Approximate values from a learned model

According to ML-r²SCAN, Nb3Os on CdZnTe2(110) has an interface energy of 1.11 J/m².
According to ML-r²SCAN, AlGaAs$_{2}$(001) with a TiCu$_{2}$Al overlayer has an interface energy of 0.95 J/m².